formula; space group; case; method; formation enthalpy [eV]
Ge1 Li4 Ti3; Pmmm, orthorhombic; neutral point defect V_{Ti}, Ti-rich chemical potentials; ML-DFT (r2SCAN); 1.28
Cu2 Mn1 Sn1; P63/mmc, hexagonal; neutral point defect V_{Sn}, Sn-rich chemical potentials; ML-DFT (r2SCAN); 1.29
Ag2 Sc1 Te4 Y1; P4222, tetragonal; neutral point defect V_{Ag}, Ag-rich chemical potentials; ML-r2SCAN+rVV10; 0.25
Ag4 Ba1 Mg4 Sr2; Cmmm, orthorhombic; neutral point defect V_{Ba}, Ba-rich chemical potentials; ML-DFT (r2SCAN); 2.00